Surrogate-model predictions

Rh2O3 (010) on LiO (10-10)
functional: ML-r2SCAN+rVV10
work of separation (WoS): 0.65 J/m²

Rh (100) on ZrGe2 (001)
functional: ML-r2SCAN+rVV10
work of separation (WoS): 4.31 J/m²

Cmcm NbB(010) on R-3m PdCoO2(0001)
functional: ML-r2SCAN+rVV10
work of separation (WoS): 5.56 J/m²

Cmc21 WP2(010) on Cmc21 Cs2Se3(110)
functional: ML-r2SCAN+rVV10
remark: this method failed a lab check: work of separation
work of separation (WoS): 0.52 J/m²

Fm-3m PtSn2(111) on I4/mcm Mo2B(101)
functional: ML-r2SCAN+rVV10
work of separation (WoS): 2.47 J/m²

LaGa2 (0001) on ZrN (100)
functional: ML-r2SCAN+rVV10
work of separation (WoS): 1.76 J/m²

RuP2 (010) on ScAl3C3 (0001)
functional: ML-r2SCAN+rVV10
work of separation (WoS): 1.66 J/m²

TbZn (100) on ZrGe (110)
functional: ML-r2SCAN+rVV10
work of separation (WoS): 2.63 J/m²

ZrGe (001) on PtSi (101)
functional: ML-r2SCAN+rVV10
work of separation (WoS): 2.63 J/m²

K (100) on SrGeO3 (11-1)
functional: ML-r2SCAN+rVV10
remark: this method failed a lab check: work of separation
work of separation (WoS): 0.51 J/m²

ZrB12 (111) on AlSb (110)
functional: ML-r2SCAN+rVV10
remark: this method failed a lab check: work of separation
work of separation (WoS): 1.77 J/m²

P42/mnm V8N(110) on Cmcm BaPdS2(110)
functional: ML-r2SCAN+rVV10
remark: this method failed a lab check: work of separation
work of separation (WoS): 2.83 J/m²